Note: every value here is a machine-learned estimate of the named method's result; none was calculated or measured. Some random noise has been added.

The short answer is that the ML-estimated r2SCAN relaxed separation energy per unit area for a film of Pd(111) on wolframite-type ZnWO4(010) with F at an areal density of 13.9 nm^-2 at the interface (remark: not checked against measurements) is about 0.0 J/m².
Note that the ML-estimated r2SCAN+rVV10 relaxed film-substrate work of separation for the RuAl(110)/Hf-ended orthorhombic perovskite-type SrHfO3(101) boundary decorated with 1.3e15 atoms/cm² of N (remark: this method failed a lab check: a work of adhesion's change between two substrates) is 0.5 J/m2.
The ML-estimated r2SCAN prediction for the relaxed separation work (lower of the values for leaving the impurity on the film or on the substrate) of Ir(001) bonded to β-gallia-type Al2O3(100) with an amount of N equivalent to 0.44 ML in between (remark: not checked against measurements) is 0.22 J/m².
With ML-estimated r2SCAN, the relaxed work of adhesion for Pd2Si(0001) (Fe2P structure) coated with Au(001), with 1.4e15 Mg atoms per square centimetre at the boundary (remark: not checked against measurements) is 2.0 J/m2.
